Machine-learning estimates, not calculations

When an extra Ni atom between lattice sites in the first coordination shell of the Mn interstitial in zinc-blende GaAs (space group F-43m) is calculated with ML-estimated HSE06, the complex binding energy, Mn_i(0) + Ni_i(0) → Mn_i–Ni_i(0) is 0.33 eV. When Cd on the In site paired with Zn at an In site in bixbyite In2O3 (space group Ia-3) is calculated with surrogate HSE06, the binding energy evaluated at the host's own trapped hole's level is 0.58 eV. When F on S's site next to Re on Mo's site in 2H-MoS2 (space group P63/mmc) is calculated with ML-HSE06, the binding energy (attraction positive) for F_S(-1) + Re_Mo(0) → F_S–Re_Mo(-1) is 0.37 eV. When the 1NN complex of the Ti-on-Si substitution with Be substituting for C in 4H-SiC is calculated with surrogate HSE06, the complex binding energy for total charge +1 is 0.85 eV. We ran surrogate HSE06 on a nearest-neighbor pair of interstitial fluorine and molybdenum at a tin site in rutile SnO2 and found that its pair binding energy at total charge +2 is 0.18 eV. When a complex of a nitrogen atom occupying an oxygen site and tantalum on the gallium site in β-Ga2O3 is calculated with estimated HSE06, the binding energy evaluated at the host's own trapped hole's level is -3.17 eV. We ran estimated HSE06 on the 1NN complex of Sr occupying one Ga site with substitutional Sr on the Ga site in zinc-blende GaP and found that its binding energy at E_F = the conduction band's bottom is -0.28 eV. When a complex of Ga occupying one Mg site and As occupying one O site at nearest-neighbour separation in periclase (MgO) is calculated with estimated HSE06, the binding energy of the complex formed via As_O(+5) + Ga_Mg(+1) → As_O–Ga_Mg(+6) is -1.31 eV. When the O-on-Hf substitution immediately neighbouring La at a site normally held by Hf in monoclinic HfO2 is calculated with surrogate HSE06, the binding energy (attraction positive) for La_Hf(-1) + O_Hf(-4) → La_Hf–O_Hf(-5) is 0.14 eV. We ran estimated HSE06 on the C_N-Zr_B pair in h-BN (space group P63/mmc) and found that its fixed-charge binding energy for C_N(-1) + Zr_B(+1) → C_N–Zr_B(0) is 1.79 eV. We ran estimated HSE06 on Mo occupying one W site paired with a single C atom replacing S at nearest-neighbour distance in bulk 2H-WS2 and found that its neutral complex dissociation energy is -0.06 eV. When a complex of a Sn_Y substitution and Zr on the Y site in C-type Y2O3 is calculated with estimated HSE06, the association energy for Sn_Y(-1) + Zr_Y(0) → Sn_Y–Zr_Y(-1) is 0.49 eV. When Y at a site normally held by Ce immediately neighbouring Cd substituting for Ce in ceria (CeO2) is calculated with estimated HSE06, the neutral-state association energy is 0.88 eV. We ran ML-predicted HSE06 on the nearest-neighbour pair of a single P atom replacing F and a vacancy on the Ca sublattice in fluorite CaF2 and found that its binding energy for P_F(-1) + v_Ca(-2) → P_F–v_Ca(-3) is -0.19 eV. We ran ML-HSE06 on the Cl_O-Na_Ti complex in rutile TiO2 (space group P42/mnm) and found that its binding energy (positive if they attract) (Cl_O(+3) + Na_Ti(-1) → Cl_O–Na_Ti(+2)) is 0.8 eV. We ran estimated HSE06 on Sc occupying one Hf site paired with the Be-on-Zr substitution at nearest-neighbour distance in HfZrO4 (space group Pc) (an ordered alloy) and found that its energy lowering upon pairing, Be_Zr(0) + Sc_Hf(-1) → Be_Zr–Sc_Hf(-1) is 0.77 eV. We ran ML-HSE06 on the nearest-neighbour pair of interstitial Li and Sn on the C sublattice in C (space group Fd-3m) and found that its neutral binding energy is 1.37 eV. When Ag on La's site next to Ge on La's site in hexagonal La2O3 is calculated with estimated HSE06, the charge-neutral pair binding energy is 3.42 eV. We ran ML-HSE06 on substitutional F on the O site as a nearest neighbour of a single Co interstitial in InGaZnO4 (space group P2/m) (an ordered alloy) and found that its fixed-charge binding energy for F_O(+1) + Co_i(+1) → F_O–Co_i(+2) is -0.25 eV. We ran estimated HSE06 on S replacing a N atom paired with a missing Ga atom in wurtzite GaN (space group P63mc) and found that its binding energy (positive if they attract) (between neutral defects) is 4.02 eV. When a nearest-neighbor pair of a Fe atom at an interstitial site and a Sn atom occupying a Ge site in diamond-cubic Ge (space group Fd-3m) is calculated with estimated HSE06, the association energy for Sn_Ge(0) + Fe_i(0) → Sn_Ge–Fe_i(0) is 0 eV. We ran ML-predicted HSE06 on the Na_i defect and Cr at an interstitial site on neighbouring sites in silicon and found that its energy gain upon Cr_i(0) + Na_i(+1) → Cr_i–Na_i(+1) is 0.3 eV. When a single B atom replacing In immediately neighbouring the Al_In substitutional defect in zinc-blende InP (space group F-43m) is calculated with surrogate HSE06, the binding energy for E_F pinned at the conduction band's bottom is -0.11 eV. When the N_O-Nb_Al complex in θ-Al2O3 is calculated with ML-predicted HSE06, the binding energy for N_O(-1) + Nb_Al(+2) → N_O–Nb_Al(+1) is 2.24 eV.